compound  symmetry  system  theory  result
Hg₂AsI  I4̄2d  temperature: 300  ML-r2SCAN+rVV10  lattice contribution to the thermal conductivity at 300 K (directional average, single isotope per element, r2SCAN + BTE) 0.32 W/(m K)
KLa₂AgS₄  Cmcm  300 K  ML-r2SCAN+rVV10  isotopically pure κph 1.6 W/(m K)
Sn₃Sb₄Pb₃  Pbam  temperature: 300  ML-r2SCAN+rVV10  lattice contribution to the thermal conductivity at 300 K (directional average, single isotope per element, r2SCAN + BTE) 0.8 W/(m K)
ThBi₂₄W₃O₄₈  Fdd2  300 K  ML-DFT (r2SCAN)  isotopically pure κph 1.0 W/(m K)
Na2InAlSn4  Cc  temperature: 300  ML-r2SCAN+rVV10  lattice contribution to the thermal conductivity at 300 K (directional average, single isotope per element, r2SCAN + BTE) 0.9 W/(m K)
BaCl₂  Fm3̄m  300 K  ML-DFT (r2SCAN)  isotopically pure κph 3 W/(m K)
NaCd₂AlS₄  I4̄2m  -  ML-DFT (r2SCAN)  lattice contribution to the thermal conductivity at 300 K (directional average, single isotope per element, r2SCAN + BTE) 4 W/(m K)
Y₆UO₁₂  R3̄  300 K  ML-DFT (r2SCAN)  isotopically pure κph 5 W/(m K)